Rough figures, taken from calculations and perturbed at random

1. 4H-SiC, pair made of As incorporated on the Si sublattice and O incorporated on the C sublattice: approximate hybrid DFT (HSE06) E_b ((As_Si-O_C)⁺¹ from As_Si⁺¹ + O_C⁰, energy cost of separating the pair) 2.17 eV
2. alpha-quartz SiO2, pair made of C incorporated on the O sublattice and Ge incorporated on the Si sublattice: approximate hybrid DFT (HSE06) (remark: C_O–Ge_Si can rearrange into a lower defect) E_b (neutral defects, energy cost of separating the pair) 0.73 eV
3. HfZrO4 (Pc), Ta on Hf's site next to interstitial H, an ordered alloy: approximate hybrid DFT (HSE06) (remark: some electrons of Ta_Hf–H_i(-3) may be the host's own) E_b ((Ta_Hf-H_i)⁻³ from Ta_Hf⁻² + H_i⁻¹, energy cost of separating the pair) 0.28 eV
4. corundum (Al2O3), pair made of C incorporated on the Al sublattice and an O vacancy: approximate hybrid DFT (HSE06) (remark: C_Al–v_O(-4) can rearrange into a lower defect; C_Al–v_O(-4) may not be converged; C_Al–v_O can rearrange into a lower defect; the host may rearrange around C_Al–v_O(-4); the host may rearrange around C_Al(-3)) E_b ((C_Al-V_O)⁻⁴ from C_Al⁻³ + V_O⁻¹, energy cost of separating the pair) 2.56 eV
5. rhombohedral LaAlO3 (No. 167), lanthanum–oxygen divacancy: approximate hybrid DFT (HSE06) E_b ((V_La-V_O)⁺² from V_La⁰ + V_O⁺², energy cost of separating the pair) -0.13 eV
6. monoclinic ZrO2 (P21/c), Hf on Zr's site next to Mg on Zr's site: approximate hybrid DFT (HSE06) (remark: the host may rearrange around Hf_Zr–Mg_Zr(+1); the host may rearrange around Mg_Zr(+1)) E_b ((Hf_Zr-Mg_Zr)⁺¹ from Hf_Zr⁰ + Mg_Zr⁺¹, energy cost of separating the pair) 0.38 eV
7. polar orthorhombic HfO2 (No. 29), pair made of Mg incorporated on the Hf sublattice and Sr incorporated on the Hf sublattice: approximate hybrid DFT (HSE06) (remark: the host may rearrange around Mg_Hf–Sr_Hf(0); the host may rearrange around Mg_Hf(0)) E_b ((Mg_Hf-Sr_Hf)⁰ from Mg_Hf⁰ + Sr_Hf⁰, energy cost of separating the pair) 1.25 eV
8. rutile SnO2 (No. 136), pair made of F incorporated on the O sublattice and Ta incorporated on the Sn sublattice: approximate hybrid DFT (HSE06) E_b ((F_O-Ta_Sn)⁺² from F_O⁺¹ + Ta_Sn⁺¹, energy cost of separating the pair) -0.59 eV
9. diamond cubic Si (Fd-3m), As on Si's site next to Sb on Si's site: approximate hybrid DFT (HSE06) E_b ((As_Si-Sb_Si)⁺² from As_Si⁺¹ + Sb_Si⁺¹, energy cost of separating the pair) -0.32 eV
10. B4 ZnO, pair made of Ga incorporated on the Zn sublattice and S incorporated on the O sublattice: approximate hybrid DFT (HSE06) E_b ((Ga_Zn-S_O)⁺¹ from Ga_Zn⁺¹ + S_O⁰, energy cost of separating the pair) -0.17 eV
11. cubic Y2O3 (No. 206), pair made of Si incorporated on the Y sublattice and an O vacancy: approximate hybrid DFT (HSE06) E_b (Fermi level in the middle of the gap, energy cost of separating the pair) 0.71 eV
12. diamond-cubic Ge (No. 227), pair made of a F interstitial and an O interstitial: approximate hybrid DFT (HSE06) E_b ((F_i-O_i)⁺¹ from F_i⁺¹ + O_i⁰, energy cost of separating the pair) 0.52 eV